compound & symmetry & functional & effective mass of electrons [m_e] \\
\hline
Ca2ZrMnO6 & P21/c & ML-r²SCAN+U & 0.80 \\
CePrH2I4 & P-6m2 & ML-r²SCAN+rVV10 & 22.6 \\
CaGaAgHgO4 & I-4 & ML-r2SCAN meta-GGA & 0.33 \\
ZnGa2Se2S2 & C2 & ML-r2SCAN meta-GGA & 0.213 \\
K2NiC2 & P-3m1 & ML-r2SCAN meta-GGA & 0.47 \\
CaLa2RhO6 & P2_1/c & ML-r2SCAN meta-GGA & 10.3 \\
LaSc3CoSb4O13 & P2_1/c & ML-r²SCAN+U & 1.66 \\
SnGeTeS2 & P1 & ML-r²SCAN+rVV10 & 0.56 \\
FrScGeS3 & P21/m & ML-r²SCAN+rVV10 & 0.54 \\
CrNbO4·H2O & C2/c & ML-r²SCAN+U & 1.92 \\
Rb10Li5Al3Cl24 & Cmmm & ML-r2SCAN meta-GGA & 0.58 \\
Na2LiAlP2 & Ibam & ML-r²SCAN+rVV10 & 0.57 \\
Te12H14Cl2I4As2Pb & P2_1/c & ML-r²SCAN+rVV10 & 0.74 \\
Y2TcO5 & I4/m & ML-r2SCAN meta-GGA & 2.76 \\
AlGeSe & P2/m & ML-HSE06 with spin-orbit coupling where it matters, over all directions & 0.36 \\
Tl2Si2S5 & C2/c & ML-r²SCAN+rVV10 & 1.05 \\